About these data: all values are estimated by a machine-learned model of the named method and are neither calculated nor measured. Some random noise has been added.

For the binding energy (drop in energy from two distant neutral defects to one neutral pair) of Si (Fd-3m) with interstitial Pt sitting right next to an extra Li atom between lattice sites, ML-HSE06 yields about 1.1 eV.
The ML-HSE06 prediction for the pair dissociation energy (energy needed to split the neutral pair into isolated neutral defects) of the H interstitial directly beside Pd on the Ge sublattice in germanium is 1.2 eV.
For reference, the ML-r2SCAN+rVV10 relaxed work of adhesion for CuPd(110) bonded to bixbyite-type In2O3(110) with Mn at a coverage of 2/3 ML in between (remark: this method failed a lab check: a work of adhesion's change between two substrates) is about 3.2 J/m2.
If you need the interface segregation energy for an interface between CaGe (CrB type) and Si(110) containing B at a site normally held by Si (remark: an idealized interface), ML-r2SCAN gives -0.4 eV.
